Estimates from a network trained on simulations for possibly hypothetical materials (not first-principles results)

| formula | functional | remark | result |
|---|---|---|---|
| AlGaN (25% Al)/Mg0.125Cd0.0625Zn0.8125O interface, strained to MgO (0001) | ML-HSE06+SOC | this method failed a lab check | conduction band offset (Mg0.125Cd0.0625Zn0.8125O relative to Al0.25Ga0.75N) -0.66 eV |
| In0.5Al0.5As0.375P0.625/AlAs interface, strained to AlAs (001) | ML-HSE06+SOC | this method failed a lab check | conduction band offset (AlAs relative to In0.5Al0.5As0.375P0.625) -0.09 eV |
| Al0.375Ga0.625P0.5Sb0.5/In0.5Al0.5As0.9375Sb0.0625 interface, strained to InAs (110) | ML-HSE06+SOC | this method failed a lab check | conduction band offset (In0.5Al0.5As0.9375Sb0.0625 relative to Al0.375Ga0.625P0.5Sb0.5) -0.31 eV |
| Si0.28125Ge0.71875/Si0.9375Ge0.0625 on Si0.21875Ge0.78125(001) | ML-HSE06+SOC | this method failed a lab check | conduction band offset (Si0.9375Ge0.0625 relative to Si0.28125Ge0.71875) -0.62 eV |